Estimates, from a fitted model

# ML-estimated atomic volume [Å³ per atom]; ML-estimated Debye temperature [K]
Rb5H11N2O5: 13.51 238
GdCd2: 24.4 196
Ag0.6Li1.4Se: 19.00 263
K2Co12As7: 14.32 325
H5B6IBr2: 15.76 192
Rb2CuH4Br4O2: 20.3 166
ScInPt: 19.18 237
P3Pd8: 14.38 235
Rb3Ta11H9O3: 13.69 274
Lu2Rh17 (space group P63/mmc): 14.91 387
CsTl2AlS6: 28.0 160
CaGeBiP: 26.0 214
SrNiH3: 10.00 453
H4BrClO: 14.46 214
Sr6V4S11O5: 21.0 268
SrK2H2Mo2O9: 15.13 292